Values estimated by a neural network for known or invented materials (not first-principles results):

| compound | space group | system | theory | remark | result |
|---|---|---|---|---|---|
| tetragonal CuAl2(110) on bcc Mo(110), fit 3 | - | - | ML-r²SCAN+rVV10 | this method failed a lab check | work of separation 4.02 J/m² |
| NiAl(110) on CaF2(110) (fluorite structure) | - | - | ML-r²SCAN+rVV10 with HSE06 band edges | - | n-type SBH 3.53 eV |
| MgSnO3 | R3c | Te on Sn's site | ML-r²SCAN with HSE06 band edges | further charges may be stable | (+/0) CTL above the VBM 3.06 eV |
| Hf | P63/mmc | dilute Mo solute | ML-DFT-r2SCAN | - | enthalpy of solution from the pure element 1.16 eV |
| Cd2Sb2S6(010) slab | P21/c | from the bulk band edges | ML-r²SCAN+rVV10 | - | ionization potential (IP) 5.68 eV |
| Pnma ScAlO3(001) on P2/c InTaO4(010) | - | - | ML-r²SCAN+rVV10 with HSE06 band edges | - | VBO (ScAlO3 − InTaO4) 0.44 eV |
| bilayer InOBr | - | - | ML-r²SCAN+rVV10 | this method failed a lab check | work of separation 0.214 J/m² |
| Ir6SnAu | P-6m2 | - | ML-DFT-HSE06 | - | predicted VBM–CBM gap 0.00 eV |
| TmBr3 | Pmmn | - | ML-r²SCAN+rVV10 | - | average electron effective mass 0.98 mₑ |
| TaHfSeS glass (atomic ratio Ta:Hf:Se:S = 20:13:35:32) | - | - | ML-r²SCAN+rVV10 | a learned potential made the glass | energy of formation -1.08 eV atom⁻¹ |
| monolayer HfSe2 on Ta(111) | - | - | ML-r²SCAN+rVV10 | - | Wad (unrelaxed) 1.89 J/m² |
| In2W3N4 | R-3m | neutral point defect Va_In, In-rich | ML-DFT-r2SCAN | - | formation energy 0.49 eV |
| 1L α-In2Se3 (tetrahedral In down)/PdTe2 | - | - | ML-r²SCAN+rVV10 | - | Wad (unrelaxed) 0.28 J/m² |
| SrAuSn2 | Cmcm | - | ML-DFT-r2SCAN | - | predicted VBM–CBM gap 0.00 eV |
| Pd2Pt6B | Fm-3m | - | ML-DFT-r2SCAN | - | Drude plasma frequency 5.57 eV |
| Au(111)/KMgF3(110) (cubic perovskite structure) interface | - | - | ML-r²SCAN+rVV10 | this method failed a lab check | work of separation 0.43 J/m² |